Estimates for ideal, clean interfaces

ZrSiS(001) [P4/nmm]/Bi₂Ru₂O₇(110) [Fd3̄m] interface by estimated r2SCAN+rVV10 -> work of separation 1.5 J/m²
Fm-3m Fe3Al(100) on Fm-3m Mg2Sn(111) by estimated r2SCAN+rVV10 (remark: this method failed a lab check: work of separation) -> work of separation 1.8 J/m²